ML-r2SCAN meta-GGA gives Cs2Sr2(CO3)3 (I213) a frequency of the most intense IR-active phonon of 1454 cm⁻¹.

ML-r2SCAN meta-GGA gives CoNi3P8 (R-3) a min. plasma freq. of 2.45 eV.

ML-r2SCAN meta-GGA gives Y2TeO6 (Pnnm) a vibrational free energy at 50 K of 68.5 meV/atom.

ML-r2SCAN meta-GGA predicts that AgSbSeO6 (11-2) (C2/c) has a predicted surface gap of 0.45 eV.

ML-r2SCAN meta-GGA predicts that Sr3Sc3Ag3TeS2O6 (Pmn21) has a mean energy of the longitudinal polar phonons of 40.2 meV.

ML-r2SCAN meta-GGA predicts that ordered BaSn0.5Ge0.5P2 (I-4) has a maximum phonon frequency of 376 cm⁻¹.

ML-r2SCAN meta-GGA gives Y5Zn8GaNi4Ru3 (Pmmn) a plasmonic quality factor −ε1/ε2 at 633 nm of 0.27.

ML-r2SCAN meta-GGA predicts that YPd2AlAu2 (P-3m1) has a solar-weighted absorptance of an optically thick sample of 32.3 %.

ML-r2SCAN+U+rVV10 shifted to the HSE06 gap predicts that KNaCoCl4 (I-4) has a Vd of 39.6.

ML-r2SCAN meta-GGA predicts that La2Rh3PdGe4 (P-4m2) has a plasmonic quality factor −ε1/ε2 at 633 nm of 0.28.

ML-r2SCAN meta-GGA gives albite (NaAlSi3O8) a Poisson ratio of 0.254.

ML-r2SCAN meta-GGA predicts that Ca5Sb4 (I4/m) has a L* (CIELAB colour) of 66.7.

ML-r2SCAN meta-GGA gives In10Ga27Ni4Sn8Bi (P-62m) a total DOS at the Fermi energy calculated with SOC of 0.373 per eV per atom.

ML-r2SCAN meta-GGA predicts that PdSiS3 (C2/m) has an E of 33.8 GPa.

ML-r2SCAN meta-GGA predicts that Ta2Ti3ZnIrRh33 (C2) has an atomization energy per atom of 5.84 eV atom⁻¹.

ML-r2SCAN meta-GGA predicts that SrRhAgAs (P4/nmm) has a lowest of the three principal unscreened plasma energies of 2.31 eV.